Cs3KCd2Pd2F12 in P21
functional: ML-DFT-r2SCAN
electron m* (∥ c): 9.2 m0

LiBr (lithium bromide) in P6₃mc
functional: ML-r2SCAN+rVV10 shifted to the HSE06 gap
estimated blueshift of the absorption onset from the bandgap: 0.013 eV

Ca₄Al₆WO₁₆ in I4̄3m
functional: ML-DFT-r2SCAN
electronic band gap at the r2SCAN level without SOC: 4.64 eV

PdCu₆Al in P6̄m2
functional: ML-DFT-r2SCAN
energy of the lowest plasmon mode: 11.8 eV

Au(VO)2(AsO4)2 in C2/m, at 300 K
functional: ML-r2SCAN+U
specific-heat-weighted anharmonic phonon linewidth in percent of frequency: 2.65

La₄Al₃NiPd₁₄ in R3̄m
functional: ML-DFT-r2SCAN
imaginary part of the interband dielectric function at 3 eV: 13.0

Ti₇V₁₅Ge₇Pt₈ in P4₂/mcm
functional: ML-DFT-r2SCAN
reflectance dip wavelength: 491 nm

ZrSc₂Ag₂Sn₂ in R3̄m
functional: ML-DFT-r2SCAN
minimum plasma frequency: 2.35 eV

SrMnPdF₆ in P4̄2m
functional: ML-r2SCAN+U and HSE06
maximum polar-mode LO frequency ω_LO: 515 cm-1

Ca₂Y₂O₅ in C2/m
functional: ML-DFT-r2SCAN
vibrational Helmholtz energy A_vib at 100 K: 54.7 meV/atom

CuGe2 in Fddd
functional: ML-DFT-r2SCAN
σ_abs/V for a small spherical nanoparticle in water at λ = 400–700 nm: 8.38 μm²/μm³

SrW₃ in P6₃/mmc
functional: ML-DFT-r2SCAN
energy of the lowest plasmon mode: 13.4 eV